A fitted model's guesses for possibly hypothetical materials

| Compound | Space group | System | Theory | Remark | Result |
|---|---|---|---|---|---|
| amorphous Si68B32 oxynitride with 30% N | - | - | ML-DFT (r2SCAN) | a learned potential made the glass | static dielectric constant 4.61 |
| bcc Mo(110)/zinc-blende AlSb(100) contact | - | - | ML-r²SCAN+rVV10 with HSE06 band edges | this method failed a lab check | φ_Bn 1.16 eV |
| CaY7Ge8Te24 | R3 | - | ML-r²SCAN+rVV10 | - | K_0 24.2 GPa |
| Zn₄PtBa₂Ge₃ | P4̄m2, #115 | - | ML-DFT (r2SCAN) | - | intraband plasma frequency 3.75 eV |
| Sn₁₆H₂₆B₂V₂O₈ | P1, #1 | - | ML-r²SCAN+rVV10 | - | hole effective mass m_p* 6.3 m0 |
| amorphous tantalum hafnium aluminum lanthanum oxide (Hf/(Ta+Hf+Al+La) = 0.28, Al/(Ta+Hf+Al+La) = 0.25, La/(Ta+Hf+Al+La) = 0.11) | - | - | ML-r²SCAN+rVV10 | a learned potential made the glass | formation energy -3.36 eV per atom |
| tetragonal Ti₅Se₄(100)/trigonal CaMg₂Sb₂(101̄1) contact | - | - | ML-r²SCAN+rVV10 with HSE06 band edges | this method failed a lab check | φ_Bn 0.88 eV |
| amorphous Si84Ni16 oxynitride with 73% N | - | - | ML-r²SCAN with HSE06's shift | a learned potential made the glass; this method failed a lab check | estimated Tauc gap energy E_T 3.88 eV |
| Ga₃RuZr₂ | Pm, #6 | V(Zr) migration, path: the easiest | ML-r²SCAN on a learned potential's paths | - | E_m 2.08 eV |
| Cu₅Rb₃O₄ | P2₁/c, #14 | - | ML-r²SCAN+rVV10 | - | hole effective mass m_p* 8.1 m0 |
| tetragonal MgAs₄(101)/tetragonal MgF₂(101) heterointerface, fit 2 | - | - | ML-r²SCAN+rVV10 with HSE06 band edges | - | valence band offset of MgAs₄ with respect to MgF₂ 5.87 eV |
| CrRh5 | Cmmm | (131) surface | an ML model of the study of adsorption in HSE06+D4 (starting from r²SCAN+rVV10's structures) | - | energy of adsorption of CO from the D4-corrected HSE06 hybrid functional -2.35 eV |